Estimates, from a fitted model

Columns: ML-estimated shear modulus [GPa]; ML-estimated formation enthalpy per atom [eV/atom]; ML-estimated bulk modulus K [GPa]; ML-estimated volume per atom [Å³/atom]
Cs2Sm2Te3O9 = 20, -2.19, 40.2, 19.70
Nb$_2$B$_2$H$_{24}$S$_{15}$N$_7$ = 7.7, -0.44, 14.2, 13.48
Mg$_2$Zr = 36, -0.08, 61, 22.5
Zr$_2$Y$_2$O$_7$ = 90, -3.84, 167, 13.08
Ba$_{0.92}$Ni$_4$Sb$_{7.12}$Sn$_{4.88}$ = 44, -0.31, 84, 23.3
LuCo (Pm-3m) = 49, -0.27, 102, 17.73
Y$_{1.9}$Ho$_{0.1}$O$_3$ = 66, -3.94, 147, 14.93
As2Be2CeLi4P2 = 45, -0.84, 56, 16.37